Within ML-r²SCAN+rVV10, monoclinic BrCsFH [#8] is found to have an electron band mass of 0.4 m_0.
Within ML-r²SCAN, triclinic MgNb6O16 [#2] is found to have a modulus of rigidity of 71 GPa.